a (101)-oriented SrBCN7 surface [P21/m] (from the bulk band edges) was studied in ML-HSE06, where its E_vac − E_VBM equals 7.18 eV.